Read every value below as a machine-learned estimate of what the stated method would give, not as a calculation or measurement. Some random noise has been added.

With ML-estimated HSE06, the defect-defect binding energy for the Ca-on-Si substitution adjacent to substitutional Ba in Si (remark: all defects neutral) is 2.2 eV.
According to ML-estimated HSE06, the pairwise binding energy for the Cl_i defect and one H atom in an interstitial position in adjacent positions in the rutile SnO2 lattice (remark: all defects neutral) equals 2.5 eV.
Density functional theory with ML-estimated HSE06 puts the neutral-pair binding energy for the 1NN complex of Ga on the Mo sublattice with an adsorbed Na atom in monolayer MoSe2 at 1.4 eV.
Estimated defect-pair binding energy (all species neutral, positive for attraction) for the O monovacancy and substitutional Hf on the Ti site side by side in anatase TiO2 (ML-estimated HSE06): 0.24 eV.
For the attachment energy (one extra neutral interstitial joining a neutral cluster, positive if bound) for the Cr_i defect held at the vacancy-centred As3V cluster in Ge, the ML-estimated HSE06 value is about 3.0 eV.
At the ML-estimated r2SCAN level, the interface segregation energy (referenced to the dopant inside the semiconductor, negative if the best interface site attracts it) for an interstitial N atom at the boundary between Si(110) and a film of SrSi (remark: an idealized interface) is -3.28 eV.
If ML-estimated HSE06 is used for the vacancy-dopant cluster Mg3BV in Si, the resulting total complex binding energy (summed formation energies of the neutral constituents minus that of the neutral cluster) is 5.3 eV.
Here the neutral-state binding energy for an adsorbed Ti atom next to Mn occupying one Te site in monolayer MoTe2 is given by ML-estimated HSE06 as 0.57 eV.
In ML-estimated HSE06, the pair binding strength (energy by which the neutral pair lies below its separate neutral constituents) associated with α-Al2O3 with an extra Nb atom between lattice sites sitting right next to substitutional Ni on the Al site is 5.01 eV.
Checked the ML-estimated HSE06 stepwise interstitial binding energy for interstitial Cr held at the dopant-decorated vacancy In4V in Ge (Fd-3m) (remark: all defects neutral) and got 1.52 eV.
Density functional theory with ML-estimated HSE06 puts the pair dissociation energy (energy needed to split the neutral pair into isolated neutral defects) for the S_Si substitutional defect with the Ge vacancy as its nearest neighbour in SiGe, ordered as zinc blende (the real alloy is random) at 2.60 eV.
Method: ML-estimated r2SCAN; property: work of separation (relaxed separated slabs minus the joined interface, per unit area, with the impurity on its preferred side); structure: Cu(111)/Cu2O(111) (cuprite structure) with an amount of C equivalent to 0.44 ML between film and substrate (remark: not checked against measurements); value: about 1.0 J/m2.
The interstitial trapping energy (energy before capture minus energy after, neutral charge states throughout) that ML-estimated HSE06 assigns to the defect in Si made by adding Pt at an interstitial site to a vacant site bordered by two As in substitutional positions is 3.5 eV.
The ML-estimated HSE06 result for the pair binding strength (energy by which the neutral pair lies below its separate neutral constituents) of the 1NN complex of a vacancy on the W sublattice with P on the W sublattice in monolayer WSe2 is about 0.62 eV.
